Estimated by a model fitted to DFT

Al2O3 (C2/m), N atom at an interstitial site carrying total charge +1, θ-phase / ML-estimated r2SCAN / migration barrier 1.56 eV
monoclinic ZrO2, Te(O) diffusing via V(O) in the 0 charge state / surrogate r2SCAN / long-range migration barrier 2.97 eV
4H-SiC, mobile interstitial In in charge state 0 / surrogate HSE06 / migration barrier 1.97 eV
HfO2, interstitial Ru carrying total charge +2, monoclinic / ML-HSE06 / migration barrier 3.68 eV
LiTaO3 (R3c), N migration by the interstitial mechanism, rhombohedral, charge -1 / ML-estimated r2SCAN / hopping barrier for long-range diffusion 0.94 eV